Estimates, from a fitted model

Columns: ML-estimated enthalpy of formation [eV per atom]; ML-estimated bulk modulus B [gigapascals]
B2FeNi = -0.33, 251
SrMgC2O6 = -2.4, 83
CuBaO2 = -1.9, 85
CoSO2F2 = -1.7, 39.7
Pr2W3O12 = -2.7, 69
Mo2Tb4N2O5 = -2.7, 175
CeGeO4 = -2.8, 171
Hg7.5As2.8Sb1.2Cl6 = -0.48, 29.8